A fitted model's guesses for real and hypothetical materials (not calculations):

Calculations on the thallium gadolinium nickel oxide TlGdNiO₃ (#63) with ML-r2SCAN+U yield a CBM effective mass of 0.82 mₑ.
With ML-r2SCAN, we obtain for Ba2PdThO6 (Fm-3m) a CBM effective mass of 0.83 mₑ.
With ML-r2SCAN+rVV10, we obtain for CsScP₂Te₂S₅ (#5) a CBM effective mass of 0.78 mₑ.
Calculations on InGeAsS (P63mc) with ML-HSE06 with spin-orbit coupling where it matters, over all directions yield a CBM effective mass of 0.235 mₑ.
Calculations on the cesium yttrium beryllium fluoride CsYBeF₆ (#11) with ML-r2SCAN yield a CBM effective mass of 0.61 mₑ.
With ML-r2SCAN, we obtain for the cobalt tin oxide Co₃SnO₆ (#10) a CBM effective mass of 2.54 mₑ.
With ML-r2SCAN+rVV10, we obtain for C₂₂H₂₀ZnP₄O₆ (#2) a CBM effective mass of 7.1 mₑ.
Calculations on the zinc yttrium fluoride ZnY₂F₈ (#12) with ML-r2SCAN yield a CBM effective mass of 0.66 mₑ.
Calculations on the hafnium zirconium oxide Hf₂ZrO₆ (#136) with ML-r2SCAN yield a CBM effective mass of 1.50 mₑ.
With ML-r2SCAN+rVV10, we obtain for TlTaOCl₄ (#61) a CBM effective mass of 1.76 mₑ.
With ML-r2SCAN+U, we obtain for the calcium iron titanium oxide Ca₂Fe₂Ti₄O₁₃ (#12) a CBM effective mass of 9.6 mₑ.
With ML-r2SCAN+rVV10, we obtain for C14H32Br6F2Se (P-1) a CBM effective mass of 4.7 mₑ.
Calculations on MgZnTe2 (I-42d) with ML-r2SCAN+rVV10 yield a CBM effective mass of 0.180 mₑ.
Calculations on LaLu₇Al₁₂C₁₂N₄ (#2) with ML-r2SCAN yield a CBM effective mass of 0.52 mₑ.
With ML-r2SCAN+U, we obtain for Ni2CrF6 (P63mc) a CBM effective mass of 9.0 mₑ.
With ML-r2SCAN+rVV10, we obtain for the sodium silver tin telluride NaAgSnTe₂ (#129) a CBM effective mass of 0.186 mₑ.
Calculations on SnSeS (#62) with ML-r2SCAN+rVV10 yield a CBM effective mass of 0.43 mₑ.
Calculations on Ba(S₂)₅ (#123) with ML-r2SCAN+rVV10 yield a CBM effective mass of 1.38 mₑ.
With ML-r2SCAN, we obtain for Gd3LuPa4O16 (P-4m2) a CBM effective mass of 3.8 mₑ.
With ML-r2SCAN, we obtain for La₂CrCu₃N₂O₁₂ (#14) a CBM effective mass of 7.3 mₑ.
Calculations on HgPt3O6 (Cmmm) with ML-r2SCAN yield a CBM effective mass of 2.04 mₑ.
With ML-r2SCAN+rVV10, we obtain for Zn2BeSe3 (I-4m2) a CBM effective mass of 0.181 mₑ.
Calculations on C₁₇H₁₈N₂Se (#64) with ML-r2SCAN+rVV10 yield a CBM effective mass of 4.5 mₑ.
Calculations on the neodymium manganese oxide Nd₂Mn₂O₇ (#4) with ML-r2SCAN+U yield a CBM effective mass of 1.24 mₑ.